Surrogate-model predictions

I4/mcm TlInSe₂ (100) with a P2₁/c GeS₂ (001) overlayer; surrogate r²SCAN+rVV10; W_sep: 0.2 J m⁻²
I-42m V3S(101) on I4/mmm ZrH2(101); surrogate r²SCAN+rVV10; W_sep: 2.61 J m⁻²
Pm-3m Ti3AlC(111) on P-3m1 PtSe2(0001); surrogate r²SCAN+rVV10; W_sep: 2.12 J m⁻²
Pnnm CaCl₂ (100) with a P6₃/mmc Tm (101̄0) overlayer; surrogate r²SCAN+rVV10 (remark: this method failed a lab check: work of separation); W_sep: 0.69 J m⁻²
R3̄m HgIn (101̄4) with a Fm3̄m TaN (100) overlayer; surrogate r²SCAN+rVV10; W_sep: 1.37 J m⁻²
Fm3̄m K₂Te (111) with a Fm3̄m Au (110) overlayer; surrogate r²SCAN+rVV10 (remark: this method failed a lab check: work of separation); W_sep: 0.77 J m⁻²
P3̄m1 SrMg₂N₂ (0001) with a R3̄ CaMgC₂O₆ (101̄4) overlayer; surrogate r²SCAN+rVV10; W_sep: 0.69 J m⁻²
Fd3̄m LuIr₂ (110) with an I4/mcm Fe₂B (001) overlayer; surrogate r²SCAN+rVV10; W_sep: 4.8 J m⁻²
P2₁/m Zn₃Mo₂O₉ (001) with an I4/mmm Ba₄Sb₂O (001) overlayer; surrogate r²SCAN+rVV10; W_sep: 1.3 J m⁻²
P6₃/mmc Hf (101̄1) with an I4/mcm Nb₅Si₃ (110) overlayer; surrogate r²SCAN+rVV10; W_sep: 4.04 J m⁻²
P3̄m1 NiTe₂ (0001) with a Cmcm TiSi₂ (001) overlayer; surrogate r²SCAN+rVV10; W_sep: 1.05 J m⁻²
P3̄m1 Tm₂O₂S (0001) with a Pnma TcP₃ (100) overlayer; surrogate r²SCAN+rVV10; W_sep: 1.2 J m⁻²
I4/mmm Bi₂O₂Se (101) with a P6₃/mmc YCuO₂ (101̄0) overlayer; surrogate r²SCAN+rVV10; W_sep: 0.53 J m⁻²
R3̄m RbSmO₂ (0001) with a Cmcm CaAg (111) overlayer; surrogate r²SCAN+rVV10 (remark: this method failed a lab check: work of separation); W_sep: 0.26 J m⁻²
Cmme Pb₂OClF (111) with a Pm3̄m TiRu (110) overlayer; surrogate r²SCAN+rVV10 (remark: this method failed a lab check: work of separation); W_sep: 2.08 J m⁻²
Immm Sr₂PdO₃ (101) with a P6₃/mmc MoTe₂ (0001) overlayer; surrogate r²SCAN+rVV10; W_sep: 0.53 J m⁻²